Estimated by a model fitted to DFT

Crystal; Method; Remark; Work of separation [J/m²]
P-3m1 PtTe2(0001) on R-3m Al4C3(0001); ML-predicted r²SCAN+rVV10; this method failed a lab check: work of separation; 0.46